# Surrogate-model predictions for materials that may not exist (not calculations)

According to ML-r2SCAN with HSE06 band edges, MgB2 in contact with AlP(001) (remark: this method failed a lab check) has an electron barrier of 0.49 eV.